Surrogate-model predictions

| formula | method | remark | result |
|---|---|---|---|
| tetragonal Nb$_{3}$B$_{2}$ (111)/cubic YRh$_{2}$ (111) interface | ML-predicted r²SCAN+rVV10 | - | separation work 3.88 J/m2 |
| I4/mcm TiSb2(112) on P3121 GeO2(10-10) | ML-predicted r²SCAN+rVV10 | this method failed a lab check: work of separation | separation work 2.52 J/m2 |
| P4/mmm TaRu(101) on P-62m Pt2Ge(10-11) | ML-predicted r²SCAN+rVV10 | - | separation work 4.1 J/m2 |
| cubic Pd (111)/cubic SrF$_{2}$ (110) interface | ML-predicted r²SCAN+rVV10 | this method failed a lab check: work of separation | separation work 0.56 J/m2 |
| tetragonal ZrS (001)/tetragonal BaWO$_{4}$ (001) interface | ML-predicted r²SCAN+rVV10 | this method failed a lab check: work of separation | separation work 0.61 J/m2 |
| hexagonal TaSi$_{2}$ (0001)/hexagonal Zr (0001) interface | ML-predicted r²SCAN+rVV10 | - | separation work 4.33 J/m2 |
| cubic NaBr (100)/trigonal Ba$_{5}$Nb$_{4}$O$_{15}$ (0001) interface | ML-predicted r²SCAN+rVV10 | - | separation work 0.39 J/m2 |
| hexagonal Ta$_{2}$AlC (0001)/tetragonal IrO$_{2}$ (101) interface | ML-predicted r²SCAN+rVV10 | - | separation work 5.83 J/m2 |
| monoclinic Nb$_{2}$Se (001)/cubic Rh (110) interface | ML-predicted r²SCAN+rVV10 | - | separation work 2.69 J/m2 |
| monoclinic Ta$_{6}$S (10$\bar{1}$)/cubic BN (110) interface | ML-predicted r²SCAN+rVV10 | this method failed a lab check: work of separation | separation work 2.13 J/m2 |
| hexagonal Pm (0001)/tetragonal HfO$_{2}$ (100) interface | ML-predicted r²SCAN+rVV10 | this method failed a lab check: work of separation | separation work 1.67 J/m2 |
| cubic TbZn (110)/orthorhombic K$_{2}$PtS$_{2}$ (011) interface | ML-predicted r²SCAN+rVV10 | this method failed a lab check: work of separation | separation work 0.97 J/m2 |
| hexagonal Sr (0001)/cubic Cs$_{2}$PbCl$_{6}$ (110) interface | ML-predicted r²SCAN+rVV10 | this method failed a lab check: work of separation | separation work 2.81 J/m2 |
| I4/mmm KrF2(101) on Fd-3m La2Zr2O7(110) | ML-predicted r²SCAN+rVV10 | - | separation work 0.73 J/m2 |
| orthorhombic ZrPtGe (100)/TiSi$_{2}$ (010) (Cmcm) interface | ML-predicted r²SCAN+rVV10 | - | separation work 3.55 J/m2 |
| cubic Ge (100)/rhombohedral MgAl$_{2}$Se$_{4}$ (0001) interface | ML-predicted r²SCAN+rVV10 | - | separation work 0.26 J/m2 |
| orthorhombic CaAg (001)/cubic CoSi$_{2}$ (111) interface | ML-predicted r²SCAN+rVV10 | - | separation work 2.18 J/m2 |
| Pm-3m HoHg(100) on Fm-3m Al(111) | ML-predicted r²SCAN+rVV10 | - | separation work 2.39 J/m2 |
| hexagonal MoP (0001)/hexagonal Zr (0001) interface | ML-predicted r²SCAN+rVV10 | - | separation work 5.48 J/m2 |
| orthorhombic ScAlN$_{2}$ (100) [wurtzite (11-20)]/hexagonal K$_{3}$As (0001) interface | ML-predicted r²SCAN+rVV10 | - | separation work 0.9 J/m2 |
| rhombohedral CsICl$_{2}$ (10$\bar{1}$1)/orthorhombic RuSb$_{2}$ (110) interface | ML-predicted r²SCAN+rVV10 | - | separation work 1.13 J/m2 |
| TiAl (101) on top of TaN-terminated tungsten carbide-structured TaN (10$\bar{1}$1) | ML-predicted r²SCAN+rVV10 | this method has passed no lab check, and failed one on pairs that react | ideal work of separation (W$_{sep}$) 3.82 J/m2 |
| monoclinic NbSb$_{2}$ (20$\bar{1}$)/cubic ZnTe (110) interface | ML-predicted r²SCAN+rVV10 | this method failed a lab check: work of separation | separation work 0.4 J/m2 |
| tetragonal V$_{3}$B$_{2}$ (110)/hexagonal SrP (10$\bar{1}$0) interface | ML-predicted r²SCAN+rVV10 | this method failed a lab check: work of separation | separation work 2.85 J/m2 |
| tetragonal Mo$_{2}$N (101)/hexagonal YSi$_{2}$ (10$\bar{1}$1) interface | ML-predicted r²SCAN+rVV10 | - | separation work 3.89 J/m2 |
| F-43m CuCl(100) on P-1 HfZrO4(001) [baddeleyite (001)] | ML-predicted r²SCAN+rVV10 | - | separation work 0.93 J/m2 |
| Pm-3m KMgH3(110) on Pm-3m SrZrO3(110) | ML-predicted r²SCAN+rVV10 | - | separation work 2 J/m2 |
| P-421c Pd4S(100) on P42/mnm IrO2(100) | ML-predicted r²SCAN+rVV10 | - | separation work 2.26 J/m2 |
| Fd-3m MgCu2(111) on F-43m GaSb(111)A | ML-predicted r²SCAN+rVV10 | this method failed a lab check: work of separation | separation work 1.74 J/m2 |
| trigonal ThCu$_{2}$P$_{2}$ (10$\bar{1}$1)/tetragonal AgInTe$_{2}$ (110) interface | ML-predicted r²SCAN+rVV10 | - | separation work 0.65 J/m2 |
| cubic Nb$_{3}$Au (110)/monoclinic BiO$_{2}$ (111) interface | ML-predicted r²SCAN+rVV10 | this method failed a lab check: work of separation | separation work 6.82 J/m2 |
| Fddd RuAl2(111) on R-3m BaGeF6(01-12) | ML-predicted r²SCAN+rVV10 | - | separation work 0.81 J/m2 |